Machine-learning estimates, not calculations

ML-estimated HSE06 run on 4H-SiC, S at a site normally held by Si immediately neighbouring P occupying one C site finished: association energy for P_C(+1) + S_Si(+2) → P_C–S_Si(+3) = -1 eV
surrogate HSE06 run on monoclinic ZrO2, Sc-on-Zr substitution in the first coordination shell of Li occupying one Zr site (remark: shallow levels aren't counted) finished: -2/-4 thermodynamic level (from VBM) = 2.02 eV